Pa [Cmce, #64], dilute B on a lattice site (B_Pa) by ML-r2SCAN+rVV10 -> enthalpy of solution from the pure element 1.14 eV
CoGa3–InGaP2(001) interface by ML-r2SCAN with HSE06 band edges (remark: this method failed a lab check) -> barrier height Φ_Bn 0.81 eV
ZrSe2(0001)/Ge(110) by ML-r2SCAN+rVV10 (remark: this method failed a lab check) -> work of separation 0.40 J/m2
amorphous Ag74K26 oxide by ML-r2SCAN+rVV10 (remark: a learned potential made the glass) -> mass per unit volume 6.25 g/cm^3
MgZn3Se4 [P-43m, #215] by ML-GW (G0W0@r2SCAN) -> estimated E_g 3.09 eV
MnRuBi4(001) surface [Pmma, #51] by ML-r2SCAN -> surface formation energy 0.38 J/m2
Mo4Co [Fmmm], (115) surface by ML-r2SCAN -> surface formation energy 2.83 J/m2
TaNbOs6Ir2 [C2, #5] by ML-r2SCAN -> shear elastic modulus 207 GPa